# Output of a DFT surrogate for materials that may not exist (not first-principles results)

[ML-r2SCAN+rVV10 with HSE06 band edges] C40 NbGe2(0001)/tetragonal KGa3(112) Schottky contact (remark: this method failed a lab check): φ_Bn = 0.40 eV
[ML-r2SCAN+rVV10 with HSE06 band edges] cubic Ba3SnO(100)/rhombohedral RbHoO2(10-14) Schottky contact (remark: this method failed a lab check; 4f levels left out): φ_Bn = 1.65 eV
[ML-r2SCAN+rVV10 with HSE06 band edges] bcc Ra(110)/hexagonal ZnO(10-10) Schottky contact (remark: this method failed a lab check): φ_Bn = -0.23 eV
[ML-r2SCAN+rVV10 with HSE06 band edges] B2 HoRh(110)/cubic CrN(100) Schottky contact (remark: this method failed a lab check; 4f levels left out): φ_Bn = 0.40 eV
[ML-r2SCAN+rVV10 with HSE06 band edges] cubic CoGa(110)/hexagonal AlN(10-10) Schottky contact (remark: this method failed a lab check): φ_Bn = 2.99 eV
[ML-r2SCAN+rVV10 with HSE06 band edges] tetragonal HfSiS(001)/cubic Mg2Sn(110) Schottky contact, fit 2 (remark: this method failed a lab check): φ_Bn = 0.19 eV
[ML-r2SCAN+rVV10 with HSE06 band edges] cubic SrHg(110)/cubic Cs2PbCl6(111) Schottky contact (remark: this method failed a lab check): φ_Bn = -0.31 eV
[ML-r2SCAN+rVV10 with HSE06 band edges] trigonal TiTe2(0001)/rhombohedral BiFeO3(11-20) Schottky contact (remark: this method failed a lab check): φ_Bn = 1.27 eV
[ML-r2SCAN+rVV10 with HSE06 band edges] cubic LuMg(111)/orthorhombic Sb2Se3(100) Schottky contact (remark: this method failed a lab check): φ_Bn = 0.46 eV
[ML-r2SCAN+rVV10 with HSE06 band edges] orthorhombic Pd3B(010)/orthorhombic SiSe2(010) Schottky contact (remark: this method failed a lab check): φ_Bn = 0.64 eV
[ML-r2SCAN+rVV10 with HSE06 band edges] monoclinic TaSb2(10-1)/trigonal Mg3Nb6O11(01-12) Schottky contact (remark: this method failed a lab check): φ_Bn = 0.56 eV
[ML-r2SCAN+rVV10 with HSE06 band edges] bcc Na(111)/orthorhombic CsCuO(110) Schottky contact (remark: this method failed a lab check): φ_Bn = 0.33 eV
[ML-r2SCAN+rVV10 with HSE06 band edges] rhombohedral HgIn(10-14)/trigonal SrMg2N2(10-11) Schottky contact, fit 3 (remark: this method failed a lab check): φ_Bn = 1.64 eV
[ML-r2SCAN+rVV10 with HSE06 band edges] P63/mmc Ta2AlC(0001) on Pm-3m CsAu(110) (remark: this method failed a lab check): φ_Bn = -0.03 eV
[ML-r2SCAN+rVV10 with HSE06 band edges] C15 ScNi2(100)/tetragonal ZrO2(001) Schottky contact (remark: this method failed a lab check): φ_Bn = 1.06 eV
[ML-r2SCAN+rVV10 with HSE06 band edges] antifluorite Ir2P(110)/orthorhombic YF3(010) Schottky contact (remark: this method failed a lab check): φ_Bn = 4.15 eV